{"formula": "ordered ZnGeSb₀.₅As₁.₅", "sg": "Ibam, orthorhombic", "case": "Ge/Zn site exchange, charge: 0", "xc": "ML-DFT-r2SCAN", "defect formation energy E_form of a closely spaced antisite pair [eV]": 0.71}
{"formula": "ReTi₁₁B₂₄", "sg": "R3̄m, rhombohedral", "case": "Ti/Re site exchange, charge: 0", "xc": "ML-DFT-r2SCAN", "defect formation energy E_form of a closely spaced antisite pair [eV]": 0.44}
{"formula": "Cr₅GeB₂", "sg": "I4/mcm, tetragonal", "case": "B/Ge site exchange, charge: 0", "xc": "ML-DFT-r2SCAN", "defect formation energy E_form of a closely spaced antisite pair [eV]": 1.85}
{"formula": "ZnNi", "sg": "R3̄m, rhombohedral", "case": "Zn/Ni site exchange, charge: 0", "xc": "ML-DFT-r2SCAN", "defect formation energy E_form of a closely spaced antisite pair [eV]": 0.59}